Machine-learning estimates, not calculations

1. SiC (space group F-43m), Ru migration by the vacancy mechanism, 3C, on Si's site, paired with a vacancy of Si, charge -1: ML-HSE06 migration barrier 4.05 eV